Estimated by a model fitted to DFT

ML-predicted r2SCAN+rVV10 gives Pm-3m SrTl(111) on I4/mmm TiGa3(101) a work of interfacial separation of 1.9 J/m^2.

ML-predicted r2SCAN+rVV10 predicts that AuSn(0001)/SrZnO₂(001) (remark: this method failed a lab check: work of separation) has a work of interfacial separation of 1.12 J/m^2.

ML-predicted r2SCAN+rVV10 gives NiSb(101̄1)/Sr₃Sn₂O₇(100) (remark: this method failed a lab check: work of separation) a work of interfacial separation of 1.05 J/m^2.

ML-predicted r2SCAN+rVV10 predicts that Cmc21 Sr2Nb2O7(010) on Fm-3m RbF(100) has a work of interfacial separation of 0.58 J/m^2.